# Properties predicted by machine learning for known or invented materials (not simulated directly)

compound, space group, functional, result
C₈H₂₀S₂Si₂, "P1̄, triclinic", ML-r²SCAN+rVV10, minimum lattice thermal conductivity 0.81 W/(m K)
Mg₄AuAg₃, "Pmm2, orthorhombic", ML-DFT (r2SCAN), width of hyperbolic range 0.00 eV
LuCoO3, Pnma, ML-DFT (r2SCAN), strongest infrared line's intensity 567 km/mol
FrKSnS3, C2/m, ML-r²SCAN+rVV10 shifted to the HSE06 gap, birefringence at long wavelengths 0.11
V₃Ag, "Pm3̄n, cubic", ML-DFT (r2SCAN), largest spin moment within a sphere 1.4 μB
Zn2GaCu6Sn2Ru6, R3m, ML-DFT (r2SCAN), interband ε2 (5 eV) 8.0
Zr₃Pt₂Ge₄, "C2/m, monoclinic", ML-DFT (r2SCAN), reflectance (450 nm) 49 %
Mg₂OF₃, "Imma, orthorhombic", ML-r²SCAN+U shifted to the HSE06 gap, efficiency of an ideal solar cell 0.5 μm thick by direct absorption 0 %